crystal & space group & system & functional & remark & result \\
\hline
CrV(PO$_{4}$)$_{2}$ & P1 & - & ML-r2SCAN+U & - & shear modulus μ 68 GPa \\
Y$_{5}$ScAl$_{3}$ & P6$_{3}$/mcm & scandium vacancy diffusion, path: the easiest & ML-r2SCAN on a learned potential's paths & - & migration energy ΔE$_{m}$ 1.0 eV \\
HfSiAgPoGe2O11 & P-1 & - & ML-DFT-r2SCAN & - & shear modulus μ 58 GPa \\
Ca$_{2}$Bi$_{2}$O$_{5}$ & P2$_{1}$/m & nitrogen incorporated on the oxygen sublattice (N$_\text{O}$) & ML-DFT-HSE06 & further charges may be stable & (−/0) thermodynamic transition level above the valence band edge 1.3 eV \\
SrZrO$_{3}$/YInO$_{3}$ interface on K$_{0.5}$Na$_{0.5}$NbO$_{3}$(001) & - & - & an ML model of a dielectric-dependent hybrid+SOC & this method failed a lab check & valence-band edge of the first layer above that of the second layer -0.7 eV \\
Al & - & dilute Y dopant & ML-DFT-r2SCAN & - & E$_{sol}$ relative to the pure solute element -0.7 eV \\
TmGaN$_{2}$ & P3m1 & - & ML-DFT-r2SCAN & - & average lattice thermal conductivity κ$_{L}$ at 300 K without isotope scattering (Boltzmann transport equation, r2SCAN) 30 W/(m·K) \\
LaGaO$_{3}$ & P6$_{3}$cm & temperature: 300 & ML-DFT-r2SCAN & - & average lattice thermal conductivity κ$_{L}$ at 300 K without isotope scattering (Boltzmann transport equation, r2SCAN) 6 W/(m·K) \\
Na$_{3}$Mo$_{4}$O$_{12}$ & Im-3 & - & ML-DFT-r2SCAN & - & shear modulus μ 114 GPa \\
Al$_{2}$O$_{3}$(0001) [R-3c] covered by PdF$_{4}$(100) [Fdd2] & - & - & ML-r2SCAN+rVV10 with HSE06 band edges & - & valence-band edge of the film above that of the substrate -0.8 eV \\
β-Ga2O3/β-AlIn0.25Ga0.75O3 on β-Al0.25Ga1.75O3(−201) & - & - & an ML model of a dielectric-dependent hybrid+SOC & this method failed a lab check & valence-band edge of the first layer above that of the second layer 0.0 eV \\
ML α-In$_{2}$Se$_{3}$ (tetrahedral In down) in contact with NbN(100) & - & - & ML-r2SCAN+rVV10 with HSE06 band edges & this method failed a lab check & barrier height Φ$_{Bn}$ 0.0 eV \\
Ag$_{2}$PtPGe$_{4}$ & I-4 & (110) surface & ML-r2SCAN+rVV10 & - & specific surface energy 0.8 J/m² \\
Cs$_{2}$Cd$_{3}$O$_{4}$ & Ibam & - & ML-DFT-r2SCAN & - & shear modulus μ 17 GPa \\
HfGe2 on AlAs(110) & - & - & ML-DFT-r2SCAN & - & specific interfacial energy 0.8 J/m² \\
Ag$_{2}$BaSnS$_{4}$(001) [I222] covered by InSe(0001) [R3m] & - & - & ML-r2SCAN+rVV10 with HSE06 band edges & - & valence-band edge of the film above that of the substrate -0.5 eV \\